formula; symmetry; case; theory; result
Li2GeTe3; Cmc21; -; ML-r²SCAN+rVV10 and r²SCAN; highest electromechanical coupling constant K² (thickness mode) 0.3 %
CaNi2Sn2; P4/nmm; -; ML-DFT-r2SCAN; average volume per atom 20 Å^3/atom
CH8AsN3O4; P21/c; -; ML-r²SCAN+rVV10 shifted to the HSE06 gap; direct absorption onset at α = 10 μm⁻¹ 6.9 eV
NiNbMo2O8; P1; -; ML-r²SCAN+U; net magnetization 0.00 μ_B/atom
GaCu3Te6Mo2; Cmmm; -; ML-r²SCAN+rVV10; ρλ along the most favorable axis 73 ×10⁻¹⁶ Ω m²
Cs2KRbGe2S4; P42/mnm; -; ML-r²SCAN+rVV10; cohesive energy with SOC 3.4 eV atom⁻¹
Cu2GeS4; I-42m; -; ML-DFT-r2SCAN; elastic modulus (E) 42 GPa
In2O2(CN2); P-3m1; (01-11) surface; ML-DFT-r2SCAN; directionally averaged tensile surface stress 1.3 N/m